A fitted model's guesses for real and hypothetical materials

ML-r2SCAN+U run on VSiF₆ [R3̄, rhombohedral], neutral vacant fluorine site, F-rich finished: E_form = 6.55 eV
ML-r2SCAN run on Mn₆K₄Cs₂Se₂SO₉ [R3m, rhombohedral] finished: G-modulus = 17.5 GPa
ML-r2SCAN+rVV10 run on amorphous Se₀.₄₇Te₀.₂₉As₀.₁₉In₀.₀₅ (remark: a learned potential made the glass) finished: density (d) = 5.00 g/cm³
ML-HSE06+SOC run on junction between In₀.₅₆₂₅Al₀.₄₃₇₅As₀.₅Sb₀.₅ and Zn₀.₁₈₇₅Mg₀.₈₁₂₅Se on a (001) InP substrate (remark: this method failed a lab check) finished: conduction band offset ΔEc (positive if lower in the first layer) = 0.14 eV
ML-r2SCAN and r2SCAN+rVV10 run on Sr₅TeS₄ [C2/m, monoclinic] finished: static dielectric constant = 10.7
ML-r2SCAN+rVV10 run on osmium (0001) in contact with fluorite-type cadmium fluoride (111) (remark: this method failed a lab check) finished: work of separation = 0.97 J/m²
ML-HSE06 run on CdErCsTe₃ [Cmcm, orthorhombic], cadmium-site holmium (remark: further charges may be stable; 4f levels left out) finished: (+/0) donor level above the valence band = 1.88 eV
ML-r2SCAN+rVV10 run on amorphous Se₀.₅₁Ge₀.₄₁Te₀.₀₈ (remark: a learned potential made the glass) finished: density (d) = 4.63 g/cm³
ML-r2SCAN run on IrNi₈Fe₂ [C2/m, monoclinic] finished: estimated energy gap = 0.00 eV
ML-RPBE run on CrAl₃S₆ [R3̄, rhombohedral], (112̄6)-oriented surface finished: RPBE adsorption energy of H = 0.12 eV
ML-r2SCAN+rVV10 run on C14H20NaN4O12Zn [P-1] finished: electron effective mass m* = 10.5 m0
ML-HSE06 run on cadmium sulfate (CdSO₄) [F4̄3m, cubic], vacant oxygen site (remark: further charges may be stable) finished: (+/0) donor level above the valence band = 1.21 eV